{"formula": "Nb4Mg3Au2", "sg": "C2/m", "xc": "ML-r2SCAN meta-GGA", "reflectance at a wavelength of 550 nm [%]": 58}
{"formula": "LaAu4As", "sg": "F-43m", "xc": "ML-r2SCAN meta-GGA", "reflectance at a wavelength of 550 nm [%]": 56}